Crystal & Space group & Case & Method & Formation energy [eV] \\
\hline
Rh8 Sc1 Y3 & R3m, rhombohedral & neutral vacancy on the Y sublattice (VY), Y-rich regime & ML-r2SCAN & 3.32 \\
Co3 Cu3 Fe3 Ga4 Y2 & Pmmm, orthorhombic & neutral vacancy on the Fe sublattice (VFe), Fe-rich regime & ML-r2SCAN & 0.91 \\
Pb1 S3 Si1 & P1, triclinic & neutral vacancy on the Pb sublattice (VPb), Pb-rich regime & ML-r2SCAN+rVV10 & 3.22 \\
Ag2 S4 Sr1 Ti1 & Pbam, orthorhombic & neutral vacancy on the Ti sublattice (VTi), Ti-rich regime & ML-r2SCAN & 5.95 \\
Cl1 Np1 O4 P1 & C2/m, monoclinic & neutral vacancy on the O sublattice (VO), O-rich regime & ML-r2SCAN & 4.55 \\
Mg11 N4 P4 Zn1 & P1, triclinic & neutral vacancy on the N sublattice (VN), N-rich regime & ML-r2SCAN & 3.72 \\
Ba1 F1 K1 Te1 & P4/nmm, tetragonal & neutral vacancy on the K sublattice (VK), K-rich regime & ML-r2SCAN & 3.07 \\
Ca1 Hf4 N6 & C2/m, monoclinic & neutral vacancy on the N sublattice (VN), N-rich regime & ML-r2SCAN & 3.49 \\
Fr1 Mo2 O8 V1 & P-3m1, trigonal & neutral vacancy on the O sublattice (v(O)), O-rich regime & ML-r2SCAN & 4.76 \\
Al2 Co13 & P-1, triclinic & neutral vacancy on the Co sublattice (VCo), Co-rich regime & ML-r2SCAN & 1.35 \\
Hg2GeTe4 & Fm-3 & neutral Te vacancy, Te-rich & ML-r2SCAN+rVV10 & 1.08 \\
N3 Na1 Nb3 P2 & F-43m, cubic & neutral vacancy on the N sublattice (VN), N-rich regime & ML-r2SCAN & 2.00 \\
As1 Cs4 Cu4 Np1 Te8 & Cc, monoclinic & neutral vacancy on the Te sublattice (VTe), Te-rich regime & ML-r2SCAN & 0.79 \\
Nb2 O5 Si1 & C2/m, monoclinic & neutral vacancy on the O sublattice (VO), O-rich regime & ML-r2SCAN & 5.46 \\
C13H13N5S & P-1, triclinic & neutral vacancy on the N sublattice (VN), N-rich regime & ML-r2SCAN & 0.77 \\
Ba3 Fe4 La4 Mn4 O24 Sr1 & R3, rhombohedral & neutral vacancy on the Fe sublattice (VFe), Fe-rich regime & ML-r2SCAN+U & 6.33 \\
In1 La2 Mg1 Se1 & P4/mmm, tetragonal & neutral vacancy on the In sublattice (VIn), In-rich regime & ML-r2SCAN & 2.10 \\
Ge1 K2 Se2 Te1 & Imm2, orthorhombic & neutral vacancy on the Se sublattice (VSe), Se-rich regime & ML-r2SCAN & 1.38 \\
Mg1 N3 Ti2 & Pnma, orthorhombic & neutral vacancy on the N sublattice (VN), N-rich regime & ML-r2SCAN & 2.93 \\
S14 Si3 Sn1 Sr7 & P1, triclinic & neutral vacancy on the Si sublattice (VSi), Si-rich regime & ML-r2SCAN+rVV10 & 3.86 \\
O4 Pb1 Si1 & Cmcm, orthorhombic & neutral vacancy on the O sublattice (VO), O-rich regime & ML-HSE06 & 1.89 \\
Pt2IrO6 & Pnnm & neutral O vacancy, O-rich & ML-r2SCAN & 2.78 \\
NbHfN2 & Pmmn & neutral N vacancy, N-rich & ML-r2SCAN & 2.46 \\
Li2Tl & Cmcm & neutral Tl vacancy, Tl-rich & ML-r2SCAN & 1.25 \\